Task: estimate the ML model of a dielectric-dependent hybrid + spin-orbit coupling result for a BaGeO3/AgNbO3 heterostructure, coherently strained to (001)-oriented BaTiO3 (remark: this method failed a lab check).
Answer: CBO (second layer − the first layer) 1.06 eV

Task: estimate the ML model of a dielectric-dependent hybrid + spin-orbit coupling result for a LaGaxSc1−xO3 (x = 0.75)/NaTaO3 heterostructure, coherently strained to (001)-oriented K0.5Na0.5NbO3 (remark: this method failed a lab check).
Answer: CBO (second layer − the first layer) -2.39 eV

Task: estimate the ML model of a dielectric-dependent hybrid + spin-orbit coupling result for an AgTaO3/LaGaxIn1−xO3 (x = 0.5) heterostructure, coherently strained to (001)-oriented SrTiO3 (remark: this method failed a lab check).
Answer: CBO (second layer − the first layer) 1.56 eV

Task: estimate the ML model of a dielectric-dependent hybrid + spin-orbit coupling result for a SrZrxTi1−xO3 (x = 0.25)/BaxSr1−xTiO3 (x = 0.5) heterostructure, coherently strained to (001)-oriented YScO3 (remark: this method failed a lab check).
Answer: CBO (second layer − the first layer) -0.15 eV

Q: What does an ML model of a dielectric-dependent hybrid + spin-orbit coupling give for a β-AlGaO3/β-AlInxGa1−xO3 (x = 0.25) heterostructure, coherently strained to (010)-oriented β-Al0.75Ga1.25O3 (remark: this method failed a lab check)?
A: The CBO (second layer − the first layer) is -0.54 eV.

Task: estimate the ML model of a dielectric-dependent hybrid + spin-orbit coupling result for a β-Al1.25In0.5Ga0.25O3/β-AlxIn1−xGaO3 (x = 0.5) heterostructure, coherently strained to (010)-oriented β-Ga2O3 (remark: this method failed a lab check).
Answer: CBO (second layer − the first layer) -0.52 eV

Task: estimate the ML model of a dielectric-dependent hybrid + spin-orbit coupling result for LaAl0.75In0.25O3/SrZrO3 on GdScO3(001) (remark: this method failed a lab check).
Answer: CBO (second layer − the first layer) -0.75 eV

Q: What does an ML model of a dielectric-dependent hybrid + spin-orbit coupling give for a BaxCa1−xHfO3 (x = 0.5)/KTaxNb1−xO3 (x = 0.25) heterostructure, coherently strained to (001)-oriented NdGaO3 (remark: this method failed a lab check)?
A: The CBO (second layer − the first layer) is -2.67 eV.